# Surrogate-model predictions for known or invented materials (not first-principles results)

Sc3Nb2V4Ga6Fe6 (P21/m)
functional: ML-DFT-r2SCAN
ε2 at 0.5 eV excluding the intraband (Drude) term: 57

Ca4Ni3In16 (Pc)
functional: ML-DFT-r2SCAN
ε2 at 0.5 eV excluding the intraband (Drude) term: 100

TiNbGa2Si4 (P4mm)
functional: ML-DFT-r2SCAN
ε2 at 0.5 eV excluding the intraband (Drude) term: 28.0

Tm2NiSn3Zn4 (P-4m2)
functional: ML-DFT-r2SCAN
ε2 at 0.5 eV excluding the intraband (Drude) term: 44.5